Approximate values from a learned model for materials that may not exist (not simulated directly).

Formula, Functional, Remark, Result
In0.1875Ga0.8125As0.25Sb0.75/InP heterojunction (substrate: InAs(001)), ML-HSE06+SOC, this method failed a lab check, valence band offset Ev(In0.1875Ga0.8125As0.25Sb0.75) − Ev(InP) 0.76 eV
In0.125Al0.6875Ga0.1875P/AlSb0.375P0.625 heterojunction (substrate: InP(001)), ML-HSE06+SOC, this method failed a lab check, valence band offset Ev(In0.125Al0.6875Ga0.1875P) − Ev(AlP0.625Sb0.375) -0.39 eV
Ga0.125In0.875As/In0.3125Al0.6875As0.3125Sb0.6875 heterojunction (substrate: InP(110)), ML-HSE06+SOC, this method failed a lab check, valence band offset Ev(In0.875Ga0.125As) − Ev(In0.3125Al0.6875As0.3125Sb0.6875) -0.34 eV
InAs/Al0.25Ga0.75As0.0625Sb0.9375 heterojunction (substrate: InP(110)), ML-HSE06+SOC, this method failed a lab check, valence band offset Ev(InAs) − Ev(Al0.25Ga0.75As0.0625Sb0.9375) -0.54 eV
Ge0.75Si0.25/Si0.71875Ge0.1875Sn0.09375 heterojunction (substrate: Ge0.9Sn0.1(001)), ML-HSE06+SOC, this method failed a lab check, valence band offset Ev(Si0.25Ge0.75) − Ev(Si0.71875Ge0.1875Sn0.09375) 0.20 eV
Cd0.5625Zn0.4375Se/Al0.5In0.5As heterojunction (substrate: InP(110)), ML-HSE06+SOC, this method failed a lab check, valence band offset Ev(Zn0.4375Cd0.5625Se) − Ev(In0.5Al0.5As) -0.65 eV
Zn0.125Cd0.875S0.1875Se0.8125/GaSb heterojunction (substrate: Al0.5625Ga0.4375Sb(001)), ML-HSE06+SOC, this method failed a lab check, valence band offset Ev(Zn0.125Cd0.875S0.1875Se0.8125) − Ev(GaSb) -1.43 eV
In0.1875Al0.375Ga0.4375As/Al0.8125In0.1875P heterojunction (substrate: GaAs(001)), ML-HSE06+SOC, this method failed a lab check, valence band offset Ev(In0.1875Al0.375Ga0.4375As) − Ev(In0.1875Al0.8125P) 0.73 eV